ML estimates for known or invented materials (not simulated directly)

CrV2O6 in Pc
functional: ML-HSE06
predicted VBM–CBM gap: 1.8 eV

KNaZn2P2 in P-3m1
functional: ML-HSE06
predicted VBM–CBM gap: 1.8 eV